Estimates, from a fitted model

For each compound: ML-estimated indentation hardness [GPa]; ML-estimated formation enthalpy [eV/atom]; ML-estimated tensile modulus [GPa]; ML-estimated room-temperature thermal conductivity [W/mK]; ML-estimated Debye temperature θ_D [kelvin]
ScCo3B0.72C0.28: 11.2 -0.43 240 12.7 500
K3V8Fe6O26: 7.3 -2.24 110 2.99 440
K6La3N5: 2.26 -0.56 41.3 2.07 240
Tm0.66Lu0.34 (P63/mmc, #194): 0.70 -0.12 72 11.6 190
RuB1.17C0.83: 16.5 -0.15 371 47.7 640
Mo5P3: 11.7 -0.53 308 14.0 460
CuSb4Au: 3.46 -0.05 80 17.5 210
ScRh3B0.9C0.1: 9.8 -0.74 244 20.2 400
NaSi0.2Ge0.8: 2.03 -0.18 29.6 1.02 250
Na0.3Al0.98Si1.7Ga0.014: 5.7 -0.06 93 12.0 460
C2H6Ca (P21/c, #14): 2.18 -0.30 41.0 3.93 470
Ce2Ir3Ga9: 5.5 -0.67 144 8.3 270
YCr0.95O0.05B4: 24.6 -0.72 433 13.9 890
VNi: 3.82 -0.13 216 36.9 450
Pt2.11Sc0.89: 4.31 -1.07 241 30.7 310
Ta1.18Mn1.82: 9.6 -0.17 250 8.2 360
LuSi2B2: 10.4 -0.49 226 42.7 500
Al2FeS4: 3.76 -1.15 78 2.80 370
Pd3Sn4: 3.50 -0.52 103 27.2 230
Ta2Ir0.752Os0.188: 9.6 -0.43 304 11.1 300
FePdV: 4.24 -0.17 193 16.0 360
AuSbSe: 2.59 -0.14 51 1.22 170
Hf0.57Nb0.43B2: 19.3 -0.96 557 94 750
Rh3Ge2: 6.2 -0.54 185 8.1 330
NiSbTe: 5.00 -0.28 120 24.5 260
RbPb2Au4: 1.57 -0.18 41.2 14.1 120